Rough figures, taken from calculations and perturbed at random

baddeleyite-type HfO2, Al substituting for Hf with Sn on the Hf sublattice as its nearest neighbour by approximate HSE06 → neutral binding energy -0.21 eV